Predictions of a model fitted to DFT for known or invented materials (not first-principles results)

junction between InGaN (In content 6.25%) and InGaN (In content 25%), (0001) orientation, at the in-plane lattice constant of GaN
functional: ML-HSE06 with spin–orbit coupling
remark: this method failed a lab check
VBM of the first layer relative to the second layer: -0.21 eV